Machine-learning estimates, not calculations

crystal, case, theory, binding energy of the complex for Mo_Hf³⁻ + V_O⁰ -> (Mo_Hf-V_O)³⁻ (energy released on pairing) [eV]
ferroelectric orthorhombic HfO2, Mo replacing Hf paired with an O vacancy (Mo_Hf–V_O), ML-estimated hybrid DFT (HSE06), 1.65